Rough figures, taken from calculations and perturbed at random.

The entry for B substituting for Al, Ga or In at the In0.5Al0.5As/In0.5Ga0.5As(001) interface (1.44×10¹⁴ per cm²) records the approximate r²SCAN shift of the band offsets (In0.5Al0.5As less In0.5Ga0.5As) as 0.0 eV.
Q: What is the approximate r²SCAN shift of the band offsets (InAs less GaSb) for scandium occupying the gallium site at the boundary between the InAs layer and the underlying GaSb(001) (1.33×10¹⁴ per cm²)? A: about 0.0 eV.
For the shift of the band offsets (Ge less Si) of Pb in place of Ge or Si at the interface of Ge on Si(001) (1.69×10¹⁴ per cm²), approximate HSE yields about -0.03 eV.
In the approximate HSE description of Sc substituting for Al or In at the In0.5Al0.5As/InP(001) interface (1.43×10¹⁴ per cm²), the shift of the band offsets (In0.5Al0.5As less InP) is about 0.03 eV.
The entry for Cl as an interstitial at the interface of In0.5Al0.5As on InP(001) (1.43×10¹⁴ per cm²) (remark: a nearly equal site gives another shift) records the approximate r²SCAN shift of the band offsets (In0.5Al0.5As less InP) as about -0.1 eV.
Question: For Cl_i at the In0.25Ga0.75N/GaN(0001) heterointerface (2.85×10¹⁴ per cm²), what is the shift of the band offsets (In0.25Ga0.75N less GaN) in approximate r²SCAN? Answer: about 0.95 eV.
The short answer is that the approximate HSE shift of the band offsets (Ge less Si0.25Ge0.75) for O as an interstitial at the interface of Ge on Si0.25Ge0.75(001) (1.59×10¹⁴ per cm²) (remark: the alloy is an ordered stand-in) is -0.06 eV.
The approximate r²SCAN number for the shift of the band offsets (In0.5Ga0.5As less InP) of Sb substituting for As or P at the In0.5Ga0.5As/InP(001) interface (0.72×10¹⁴ per cm²) is 0.0 eV.
According to approximate HSE, the shift of the band offsets (Al0.5Ga0.5As less GaAs) for phosphorus occupying the arsenic site at the boundary between the Al0.5Ga0.5As layer and the underlying GaAs(001) (1.56×10¹⁴ per cm²) equals 0.0 eV.
The entry for Sb in place of P at the interface of In0.5Al0.5P on In0.5Ga0.5P(001) (0.78×10¹⁴ per cm²) records the approximate r²SCAN shift of the band offsets (In0.5Al0.5P less In0.5Ga0.5P) as about -0.01 eV.
